These calculated values have been blurred a little, so none is exact

Crystal  Symmetry  Case  Method  Result
diamond cubic Si  Fd-3m  1NN complex of the Bi-on-Si substitution with the Se_Si substitutional defect  approximate HSE06  binding energy of the 0 complex 1.23 eV
o-HfO2  Pca21  first-neighbour pair formed by a single Ti atom replacing Hf and Al on the Hf sublattice  approximate HSE06  binding energy (positive if they attract) (between neutral defects) 0.87 eV
wurtzite GaN  -  nearest-neighbor pair of an O atom occupying a N site and Li at a Ga site  approximate HSE06  binding energy (attraction positive) for Li_Ga(-1) + O_N(+1) → Li_Ga–O_N(0) 1.2 eV
c-BN  -  C on N's site next to C on N's site  approximate HSE06  +1/0 ionization level above the VBM 0.13 eV